Surrogate-model predictions

When Pm-3m YAg(110) on P42/mmc PtS(101) is calculated with ML-r2SCAN+rVV10 (remark: this method failed a lab check: work of separation), the work of separation (WoS) is 2.8 J/m2.
When cubic SrTl(111) grown on D03 Fe₃Al(100) is calculated with ML-r2SCAN+rVV10, the work of separation (WoS) is 1.9 J/m2.